Machine-learning estimates, not calculations

Within ML-estimated r2SCAN+rVV10, Sb₂S₃(101) [Pnma] covered by Ti(0001) [P6₃/mmc] (remark: this method failed a lab check: work of separation) is found to have a work of interfacial separation of 3.5 J m-2.
Within ML-estimated r2SCAN+rVV10, Cmcm NbB(111) on I-42d ZnCN2(110) (remark: this method failed a lab check: work of separation) is found to have a work of interfacial separation of 1.3 J m-2.